Estimated by a model fitted to DFT

Ge₄As₂Te₇ (0001) on a Cs₂Se₃ (110) substrate; surrogate r2SCAN+rVV10; work per unit area to separate the interface into two free surfaces 0.26 J m-2
Ta (110) on a Si₂N₂O (010) substrate; surrogate r2SCAN+rVV10 (remark: this method failed a lab check: work of separation); work per unit area to separate the interface into two free surfaces 2.99 J m-2